Ca9Cd2As2S8 (space group Imm2) by ML-r2SCAN+rVV10 → mean electron mass 0.4 m_e
rhombohedral TbPO$_{4}$ (space group #160) by ML-r2SCAN meta-GGA → mean electron mass 0.8 m_e
monoclinic Ge$_{2}$VI$_{6}$ (space group #12) by ML-r2SCAN+U+rVV10 → mean electron mass 0.6 m_e
KAgTiTe3 (space group P21/m) by ML-r2SCAN+rVV10 → mean electron mass 1.2 m_e